Rough figures, taken from calculations and perturbed at random.

Note on B on Si's site next to interstitial F in alpha-quartz SiO2 (P3221) (remark: B_Si–F_i(0) can rearrange into a lower defect; B_Si–F_i can rearrange into a lower defect; F_i(+1) can rearrange into a lower defect; F_i can rearrange into a lower defect): pairing energy (p-type limit, E_F = E_v, isolated defects minus complex) with approximate HSE06 hybrid DFT is about 1.1 eV.
The value we adopt for the approximate r2SCAN meta-GGA free energy of solute segregation to grain boundaries of Hg dissolved in Co at 400 K is -1.0 eV.
Result for a Σ5(310) grain boundary in Mo with O in hole 1, approximate r2SCAN (VASP, on a learned potential's structure, cutoff ev: 450, mesh ang: 32, semicore: True) level, GB segregation energy E_seg per defect: about -1.42 eV.
Method: approximate r2SCAN+rVV10 with HSE06 band edges; property: electron barrier from Mo0.25W0.75Te2 into WTe2; structure: the 2D heterostructure tungsten ditelluride/W0.75Mo0.25Te2; value: 0.0 eV.
The table lists the approximate r2SCAN with HSE06 band edges E_F − E_v at the interface for aluminum nitride (0001) with a Zr2Ni overlayer (remark: this method failed its lab check) as about 2.88 eV.
Based on approximate HSE06 hybrid DFT, the pairing energy (neutral defects, isolated defects minus complex) for B on Ge's site next to Ga on Ge's site in diamond-cubic Ge (Fd-3m) is estimated at about -0.31 eV.
Using approximate HSE06 hybrid DFT, we find that the pairing energy (neutral defects, isolated defects minus complex) for the H–O complex (H_i–O_i) in zinc-blende Si0.5Ge0.5 (atomically ordered alloy) is about 0.26 eV.
For vacancy-assisted diffusion of substitutional Hf on Ge sites in rutile germania (4- charge state), approximate r2SCAN meta-GGA gives the upper-bound estimate of the three-dimensional migration energy barrier as 3.51 eV.
In approximate r2SCAN (VASP, relaxed), the change in electron barrier height (ΔΦ_B,n) associated with the gallium dopant replacing silicon at film site 14, next to 6 Ti and 2 Si atoms, in sample 4 of an amorphous Ti0.33Si0.67 contact to silicon is -0.1 eV.
In approximate r2SCAN+rVV10 with HSE06 band edges, the hole barrier from GaSe into BiOCl associated with BiOCl on GaSe (remark: this method failed a lab check: barrier for holes) is about 1.57 eV.
[approximate r2SCAN meta-GGA] The GB segregation energy at the energetically preferred site for Os dissolved in W at 750 K is about -1.54 eV.
Using approximate r2SCAN meta-GGA, we find that the max. E_TS over solute jumps for Si migration by the vacancy mechanism in ZrO2 (P21/c, monoclinic, on Zr's site, paired with a vacancy of Zr, charge -4) is 4.2 eV.
The metastable transition level ε(1-/2-) measured from the VBM that approximate HSE06 hybrid DFT assigns to the B–F complex (B_Ge–F_i) in germanium is 1.04 eV.
According to approximate HSE06 hybrid DFT, the pairing energy (neutral defects, isolated defects minus complex) for the B–vacancy complex (B_Mg–Va_O) in magnesium oxide (remark: B_Mg–v_O can rearrange into a lower defect) equals 0.3 eV.
In this work, the pairing energy (neutral defects, isolated defects minus complex) for the Ga–Mn complex (Ga_Si–Mn_i) in silicon at the approximate HSE06 hybrid DFT level is about 1.60 eV.
Evaluating the electron barrier from In0.6875Ga0.3125As into Al0.125Ga0.875As0.4375Sb0.5625 for In0.6875Ga0.3125As/Al0.125Ga0.875As0.4375Sb0.5625 on InP(001) with approximate HSE06+SOC gives 0.69 eV.
For reference, the approximate r2SCAN meta-GGA segregation energy from bulk In0.5Ga0.5As for Te substituting for As or P at the In0.5Ga0.5As/InP(001) interface (2D concentration of 1.43×10¹⁴ atoms per cm²) is about 0.1 eV.
If you need the segregation energy with respect to a bulk site for the Si/amorphous Ti0.50Si0.50 interface (sample 7) with P in place of Si at site 2 of layer 2 (neighboring atoms: 1 Ti and 4 Si), approximate HSE06 (VASP, unrelaxed, k points: 2) gives about -0.84 eV.
